Machine-learning estimates, not calculations

[estimated r2SCAN+rVV10] Cmcm YSi(010) on P4/nmm Ta2Se(001): work of separation = 1.2 J/m²
[estimated r2SCAN+rVV10] cubic RbI(100)/hexagonal Li3P(0001) interface: work of separation = 0.3 J/m²